In3Ga2Sn2 in C2/m was studied in ML-DFT (r2SCAN), where its Drude plasma energy ħΩ_p equals 6.84 eV.

Within ML-r2SCAN+rVV10 with HSE06 band edges, the ruthenium disulfide (100)/KDyS2(10-14) interface (remark: 4f levels left out) is found to have a barrier height for holes going from RuS2 to KDyS2 of 0.38 eV.

Within ML-r2SCAN+rVV10, tantalum nitride (10−10) (tungsten carbide structure) with an iron(110) overlayer (remark: this method failed a lab check) is found to have a work of separation (WoS) of 3.22 J m⁻².

Within ML-DFT (r2SCAN), CaPdZnAl in R3m, rhombohedral is found to have a bulk modulus B0 of 60 GPa.

Within an ML model of a dielectric-dependent hybrid + SOC, β-Al1.25In0.25Ga0.5O3/β-Al1.5In0.5O3 grown on β-Al0.25Ga1.75O3(010) (remark: this method failed a lab check) is found to have a barrier height for holes going from β-Al1.25In0.25Ga0.5O3 to β-Al1.5In0.5O3 of 0.09 eV.

F vacancy diffusion in rhombohedral SmOF (ion charge: -1, path: the easiest) was studied in ML-r2SCAN on a learned potential's paths, where its migration barrier Em equals 0.65 eV.

Within ML-DFT (r2SCAN), a neutral Pt vacancy in Ca4PtN in C2/c (Pt-rich) is found to have a defect formation enthalpy ΔHf of 2.43 eV.

Within ML-DFT (r2SCAN), Zn2Ni8Al in C2/m, monoclinic is found to have a ΔEf of -0.18 eV per atom.

wurtz-stannite Ag2CdGeS4 was studied in ML-DFT (r2SCAN), where its ion-clamped dielectric constant equals 6.30.

Within ML-r2SCAN+rVV10, C6H8ClIO in Pm is found to have a hole mass of 4.5 mₑ.

The (113) surface of TcB3O8 in P-4m2 was studied in ML-DFT (r2SCAN), where its ionization energy equals 7.99 eV.

Within ML-DFT (r2SCAN), PdAu2In2 in C2/m, monoclinic is found to have an estimated band gap of 0.00 eV.

Within ML-r2SCAN+rVV10 with HSE06 band edges, Si on Al's site in AgZn2AlTe4 in I-42m (in the growth that favours it most) (remark: further charges may be stable) is found to have a formation energy (EF = Eg/2) of 0.83 eV.

the strontium bromide (110)/ε-GaSe(0001) interface was studied in ML-r2SCAN+rVV10 with HSE06 band edges, where its barrier height for holes going from SrBr2 to GaSe equals -1.41 eV.

Within ML-r2SCAN+rVV10, a (010) slab of MnSiAsP in Cc, monoclinic is found to have an ionization energy of 5.36 eV.

W(NO3)2(OH)2·2H2O in C2/c, monoclinic was studied in ML-r2SCAN+rVV10 (remark: without LO-TO splitting), where its highest-frequency Γ mode without LO–TO splitting equals 3688 cm⁻¹.

Ho on the Zn site in MgZnTe2 in P-4m2, tetragonal (in the growth regime where the defect forms most readily) was studied in ML-r2SCAN+rVV10 with HSE06 band edges (remark: further charges may be stable), where its formation energy (EF = Eg/2) equals 1.14 eV.

An isolated Cu solute atom in Zr in P6_3/mmc, hexagonal was studied in ML-DFT (r2SCAN), where its heat of solution with respect to the pure elemental solute equals 0.58 eV.

Hg0.1875Zn0.8125S/In0.125Ga0.875As0.4375P0.5625 on In0.625Ga0.375P(001) was studied in ML-HSE06 + SOC (remark: this method failed a lab check), where its barrier height for holes going from Hg0.1875Zn0.8125S to In0.125Ga0.875As0.4375P0.5625 equals -0.93 eV.

Within ML-r2SCAN+rVV10, W(110) on Ca-ended CaTiO3(010) (orthorhombic perovskite structure) (remark: this method failed a lab check) is found to have a work of separation (WoS) of 1.45 J m⁻².

Within ML-DFT (r2SCAN), Ta6ZnAl in P4/mmm, tetragonal is found to have a ΔEf of -0.06 eV per atom.

BiGaO3/K0.5Na0.5SbO3 grown on KTaO3(001) was studied in an ML model of a dielectric-dependent hybrid + SOC (remark: this method failed a lab check), where its barrier height for electrons going from BiGaO3 to K0.5Na0.5SbO3 equals -2.37 eV.

yttrium oxide (110) grown on HoRh(110), fit 2 was studied in ML-r2SCAN+rVV10 (remark: this method failed a lab check), where its work of interfacial separation equals 1.89 J m⁻².

F on O's site in Ca3In2Si3O12 in Ia-3d (in the growth that favours it most) was studied in ML-r2SCAN with HSE06 band edges (remark: further charges may be stable), where its formation energy (EF = Eg/2) equals 0.36 eV.

Within ML-r2SCAN+rVV10, amorphous Hf88Zr8La4 oxynitride with 50% N (remark: a learned potential made the glass) is found to have a per-atom formation energy of -2.70 eV per atom.

Br migration by the vacancy mechanism in PrOBr in P4/nmm (path: the easiest) was studied in ML-r2SCAN+rVV10 on a learned potential's paths, where its migration barrier Em equals 0.82 eV.

Within an ML model of the study of adsorption in HSE06 (starting from r2SCAN's structures), the (10-10) surface of HgTi3N2 in P63/mmc is found to have an adsorption energy E_ads of H at the HSE06 level of -1.07 eV.

Within ML-DFT (r2SCAN), La2MgTaSeO9 in R3, rhombohedral is found to have an isotopically pure average lattice thermal conductivity at 300 K (r2SCAN, BTE) of 2.33 W/(m·K).

Within ML-DFT (r2SCAN), amorphous zirconia with a largely disordered Hf3Be overlayer, with 2 O/nm² at the interface (remark: a learned potential made the glass) is found to have an unrelaxed work of separation of 4.51 J m⁻².

Within ML-hybrid DFT (HSE06), Li2Nb2O3F6 in P2_12_12_1, orthorhombic is found to have an estimated band gap of 5.49 eV.

HoPtC2 in Amm2, orthorhombic was studied in ML-DFT (PBEsol), where its room-temperature resistivity equals 63 μΩ·cm.

Within ML-DFT (r2SCAN), a vanadium nitride/AlGaAs2(110) Schottky junction is found to have a specific interfacial energy of 0.92 J m⁻².